Estimated by a model fitted to DFT

Formula & Theory & Remark & Work of separation [J m-2] \\
\hline
hexagonal Co(0001) on top of cubic CdSe(111)A & estimated r2SCAN+rVV10 & this method failed a lab check: work of separation & 1.53 \\
hexagonal ScB$_2$(0001) on top of cubic MgPd(100) & estimated r2SCAN+rVV10 & - & 3.86 \\
monoclinic Ta$_2$Te$_3$(20$\bar{1}$) on top of tetragonal SrMoO$_4$(101) & estimated r2SCAN+rVV10 & this method failed a lab check: work of separation & 0.33 \\
P4/mmm FePt(001) on Ia-3 In2O3(100) & estimated r2SCAN+rVV10 & this method failed a lab check: work of separation & 1.61 \\
Pnma HfSi(110) on Fm-3m KCl(110) & estimated r2SCAN+rVV10 & this method failed a lab check: work of separation & 0.56 \\
antiperovskite Ti$_3$InN(111) on top of fcc Ac(111) & estimated r2SCAN+rVV10 & - & 2.3 \\
Al(111) on ZrO2(−111) (baddeleyite structure) & estimated r2SCAN+rVV10 & this method failed a lab check: a work of adhesion's change between two substrates & 0.97 \\
tetragonal Ni$_2$B(101) on top of PbFCl-type NdOCl(001) & estimated r2SCAN+rVV10 & this method failed a lab check: work of separation & 0.58 \\
half-Heusler TaRuSb(110) on top of cubic NaBr(110) & estimated r2SCAN+rVV10 & - & 0.84 \\
cubic Fe(110) on top of hexagonal MnSb(10$\bar{1}$0) & estimated r2SCAN+rVV10 & - & 2.92 \\
C15 YNi$_2$(110) on top of α-Cr$_2$O$_3$(01$\bar{1}$2) & estimated r2SCAN+rVV10 & this method failed a lab check: work of separation & 3.25 \\
hexagonal Pt$_2$Ge(11$\bar{2}$1) on top of rhombohedral PdCoO$_2$(0001) & estimated r2SCAN+rVV10 & - & 4.05 \\
P63/mcm Hf5Ge3(0001) on R-3m RbHoS2(0001) & estimated r2SCAN+rVV10 & this method failed a lab check: work of separation & 0.82 \\
tetragonal HfSiS(001) on top of cubic HoTl(100) & estimated r2SCAN+rVV10 & - & 1.72 \\
orthorhombic NiSi(111) on top of cubic La(110) & estimated r2SCAN+rVV10 & - & 2.92 \\
cubic YSb(100) on top of hexagonal WC(10$\bar{1}$0) & estimated r2SCAN+rVV10 & - & 1.63 \\